Estimated by a model fitted to DFT

compound & symmetry & system & theory & remark & result \\
\hline
w-aluminum nitride & - & complex of a vanadium interstitial defect and iodine incorporated on the nitrogen sublattice & surrogate HSE & shallow levels aren't counted & transition level (+3/+4) below E$_c$ 3.58 eV \\
monoclinic hafnia & P2$_1$/c & complex of an oxygen interstitial and lanthanum incorporated on the hafnium sublattice & surrogate HSE & shallow levels aren't counted & transition level (-3/-1) below E$_c$ 3 eV \\
baddeleyite (zirconium dioxide) & - & complex of magnesium incorporated on the zirconium sublattice and barium incorporated on the zirconium sublattice & ML-estimated HSE & shallow levels aren't counted & transition level (-4/-2) below E$_c$ 2.73 eV \\
C & Fd-3m & Au on C's site next to Sn on C's site & estimated HSE & shallow levels aren't counted & donor level (0/+1) below E$_c$ 4.1 eV \\
alpha-quartz silicon dioxide & P3$_2$21 & complex of tin incorporated on the silicon sublattice and beryllium incorporated on the silicon sublattice & ML-HSE & shallow levels aren't counted & donor level (0/+1) below E$_c$ 7.58 eV \\
zinc-blende SiGe & F-43m & K on Si's site next to P on Ge's site, an ordered alloy & estimated HSE & shallow levels aren't counted & donor level (0/+1) below E$_c$ 0.99 eV \\
diamond cubic silicon & - & complex of an iron interstitial defect and a monovacancy & ML-predicted HSE & shallow levels aren't counted & double acceptor level (-2/-1) below E$_c$ 0.04 eV \\
4H-silicon carbide & - & complex of magnesium incorporated on the silicon sublattice and copper incorporated on the silicon sublattice & ML-predicted HSE & shallow levels aren't counted & acceptor level (-1/0) below E$_c$ 2.49 eV \\